Estimated by a model fitted to DFT

ML-r2SCAN+rVV10 gives Ag3AsS4(110) with a HgCdO2(11-1) overlayer an ideal work of separation (W_sep) of 0.5 J m-2.
ML-r2SCAN+rVV10 predicts that Sr2Nb5O9(001) with an AuSn(10-11) overlayer has an ideal work of separation (W_sep) of 1.3 J m-2.
ML-r2SCAN+rVV10 gives P4/mbm Nb3Si2(111) on Pm-3m TiRe(111) an ideal work of separation (W_sep) of 4.9 J m-2.
ML-r2SCAN+rVV10 predicts that Pb2O3(10-1) with a PtSb(10-10) overlayer (remark: this method failed a lab check: work of separation) has an ideal work of separation (W_sep) of 1.2 J m-2.